# Output of a DFT surrogate for possibly hypothetical materials (not simulated directly)

ML-r2SCAN run on NAl2 [I4/mcm] finished: interband ε_2 at 0.5 eV = 12.4
ML-r2SCAN run on Nb2Ag [P4/nmm, #129] finished: lowest-energy plasmon = 11.3 eV
ML-r2SCAN+SOC run on NZP-type CsZr2(PO4)3 finished: spin splitting ΔE_VB = 0.00 meV
ML-r2SCAN+rVV10 shifted to the HSE06 gap run on Mn2HgI4 [P-42m] finished: n_o(589 nm) = 2.27